Predictions of a model fitted to DFT for possibly hypothetical materials.

Si0.54Mg0.46O1.54 glass by ML-r2SCAN (remark: a learned potential made the glass) -> per-atom formation energy -2.92 eV atom⁻¹